Machine-learning estimates, not calculations

compound; system; method; remark; +3/+2 ionization level above the VBM [eV]
w-AlN; Cl at an interstitial site immediately neighbouring the As-on-N substitution; ML-estimated HSE06; shallow levels aren't counted; 0.37